ZnSnO3 in Pnma, (010) surface by ML-r2SCAN => surface energy per unit area 1.41 J/m²
I in Cu at 400 K by ML-r2SCAN => grain-boundary segregation free energy ΔG_seg -1.32 eV
La2O6SiSr in P21/c, monoclinic by ML-PBEsol+U (remark: without LO-TO splitting) => top zone-centre optical mode 735 cm^-1
sulvanite-type Cu3TaTe4, Fe incorporated on the Ta sublattice (FeTa) by ML-HSE06 (remark: further charges may be stable) => trap level Et − Ev (+/0) 0.01 eV
Fe in Im-3m, cubic, isolated Ag impurity by ML-r2SCAN => heat of solution ΔH_sol from the pure element 1.99 eV
BeMgPt2 in I-4, tetragonal by ML-r2SCAN => K0 160 GPa
MgPRh(211) surface in Pnma, orthorhombic by ML-r2SCAN => work function Φ 4.19 eV
Ni3PtSn4Ti3Zr(0001) surface in R3m, rhombohedral by ML-RPBE => nitrogen adsorption energy calculated with the RPBE functional -1.02 eV
B5N3O3 in Cc, monoclinic by ML-r2SCAN, quasi-harmonic to first order => average linear CTE at 300 K (r2SCAN) 4.2 ×10⁻⁶ K⁻¹
BeCd3Se4 in P-43m, cubic, P incorporated on the Se sublattice (PSe) by an ML model of the study of a defect (r2SCAN+rVV10, against HSE06's band edges, with one trapped carrier's self-interaction removed) (remark: further charges may be stable) => mid-gap defect formation energy in the most favourable chemical-potential limit 0.91 eV
In0.1875Al0.8125As/Al0.8125Ga0.1875As heterostructure on GaAs(110) by ML-HSE06 + spin-orbit coupling (remark: this method failed a lab check) => Ev(first layer) - Ev(second layer) 0.11 eV
amorphous Si93Hf7 oxynitride with 30% N by ML-r2SCAN with HSE06's shift (remark: a learned potential made the glass; this method failed a lab check) => estimated optical band gap Eg from the Tauc plot 4.81 eV
BaSn2O2(OH)2 in P21/m by ML-r2SCAN+rVV10 => hole effective mass 1.39 mₑ
BIr4Ni16Zn in P-3m1, trigonal by ML-r2SCAN => estimated band gap Eg 0.00 eV
InP in P63mc, Mg on In's site by an ML model of the study of a defect (r2SCAN, against HSE06's band edges) (remark: further charges may be stable) => mid-gap defect formation energy in the most favourable chemical-potential limit 0.41 eV
TiAl3 (112)/ZrSe2 (0001) interface by ML-r2SCAN+rVV10 with HSE06 band edges (remark: this method failed a lab check) => Ec − EF at the interface 0.17 eV
Co4InO8 in C2/m, monoclinic, 300 K by ML-r2SCAN+U => isotopically pure κph 28.1 W m⁻¹ K⁻¹
BaO9Te4 in C2/c, monoclinic, interstitial O (O_i), in the growth limit that most favours this defect by ML-r2SCAN with HSE06 band edges (remark: further charges may be stable) => formation energy for EF in the middle of the band gap 1.06 eV
Ba3Nb2O8 (01-12) on top of CoAsS (010) by ML-r2SCAN+rVV10 (remark: this method failed a lab check) => work of interfacial separation 0.71 J/m²
CoIn2Te4 in I41/amd, tetragonal by ML-r2SCAN+U => hole effective mass 0.90 mₑ
Al2Se2Te in Cc, monoclinic, paired Se-on-Te and Te-on-Se antisites, charge: 0 by ML-r2SCAN+rVV10 => antisite pair formation energy (nearby sites) 0.03 eV
AlGaLa2Zn6 in C2/m, monoclinic by ML-r2SCAN => estimated band gap Eg 0.00 eV
W (110) on an YAlO3 (001) substrate by ML-r2SCAN+rVV10 with HSE06 band edges => Ec − EF at the interface 3.13 eV
Cd-doped Au at 800 K by ML-r2SCAN => grain-boundary segregation free energy ΔG_seg -0.22 eV